Estimates for ideal, clean interfaces

Compound  Functional  Remark  Ideal work of separation [J m⁻²]
KHgF₃(110) [Pm3̄m]/BeF₂(101̄1) [P3₁21] junction  ML-predicted r²SCAN+rVV10  -  1.2
Sr₂Si(001) [Pnma]/Sm₂O₂S(011̄1) [P3̄m1] junction  ML-predicted r²SCAN+rVV10  -  0.82
Ti₃Ge(101) [I4̄]/ZrSi(001) [Cmcm] junction  ML-predicted r²SCAN+rVV10  -  3.65
Pm-3m HoHg(110) on Pm-3m TiIr3(110)  ML-predicted r²SCAN+rVV10  -  4.1
I41md NbP(001) on Fm-3m PtSn2(111)  ML-predicted r²SCAN+rVV10  -  2.73
P6/mmm ThNi2(0001) on I4/mmm Na2HgO2(001)  ML-predicted r²SCAN+rVV10  this method failed a lab check: work of separation  4.57
Pmmn Ag3Sn(001) on I41/amd Sn(100)  ML-predicted r²SCAN+rVV10  -  1.12
ZrW₂(111) [Fd3̄m]/LaMg(111) [Pm3̄m] junction  ML-predicted r²SCAN+rVV10  -  3.74